Estimates, from a fitted model

For each compound: ML-estimated dielectric constant; ML-estimated volume per atom [Å³]; ML-estimated formation enthalpy per atom [eV/at.]; ML-estimated heat conductivity [W/(cm K)]
V4EuCsO12: 11.5 15.7 -2.66 0.0212
Ca0.27Sr0.73MnO3: 40.2 11.2 -2.56 0.0224
BaPTe4 (C2/m): 11.9 36 -0.69 0.0089
BeBr2O2Pb2: 16.2 22 -1.54 0.0090
Co2O3: 12.6 9.0 -1.27 0.172
Pr2MnCoH2O7: 16.1 10.9 -2.40 0.0154
W3BaK4O12: 8.9 17.5 -2.47 0.0135
PbTi0.16Hf0.84O3: 111 14.0 -2.70 0.0149
NaKP2O6: 5.8 14.3 -2.55 0.0161
GaBaAsO: 15.8 22 -1.73 0.0285
Bi0.25Y0.75VO4: 18.0 13.5 -2.85 0.0305
ErCs3I6 (Fm-3m, No. 225): 6.3 51 -1.74 0.00465
CeEuRu0.06Ta0.94O6: 24.8 13.2 -3.47 0.0325
SmDyO3: 21.4 14.5 -3.84 0.0209
AgCe0.01Al0.99O2: 10.3 11.3 -2.23 0.078
PrBiSe3: 48.8 27 -1.23 0.0066
NdKSb2O7: 14.6 14.1 -2.30 0.0217
La2LiPO6: 18.3 11.9 -3.36 0.0324
Ba2YbTaCe0.0166Co0.0014O6.036: 30.5 14.7 -3.53 0.0326
ScTiTaSe0.1O5.9: 41.9 11.8 -3.34 0.0368
Ca2SiHO4Cl: 7.9 13.7 -2.93 0.0236
ScLaSr6B6O18: 10.9 12.8 -3.24 0.0187
InSr4B3O10: 10.3 13.1 -2.95 0.0171
Ag0.9Sc0.8Sn0.2O2: 13.9 13.5 -2.31 0.0288
BiGaY4Sr2O11: 23.4 14.2 -3.14 0.0144
Li3.12P0.95Nb0.05O4: 5.9 9.9 -2.68 0.0445
Ag3LaS3: 14.9 22 -0.97 0.0051
Li3.12P0.9As0.1O4: 6.0 9.8 -2.65 0.0343
Fe2Cd3Ge3O12: 13.0 11.7 -1.74 0.0454
F3C: 3.58 13.2 -1.71 0.0267
BiMgPO5: 15.2 12.6 -2.36 0.0216
Be0.2Mg0.8O: 9.8 8.9 -3.11 0.172